Surrogate-model predictions

ML-predicted r2SCAN+rVV10 run on tetragonal copper gallium sulfide (110) deposited on tetragonal CsAuCl3 (112) finished: work of separation = 0.4 J m-2
ML-predicted r2SCAN+rVV10 run on P-3m1 ZrTe2(0001) on P21/m MoTe2(001) finished: work of separation = 0.3 J m-2
ML-predicted r2SCAN+rVV10 run on monoclinic tantalum diarsenide (10-1) deposited on cubic diiridium phosphide (111) finished: work of separation = 2.3 J m-2
ML-predicted r2SCAN+rVV10 run on rhombohedral RbDyS2 (10-11) deposited on tetragonal magnesium silicon arsenide (110) finished: work of separation = 0.6 J m-2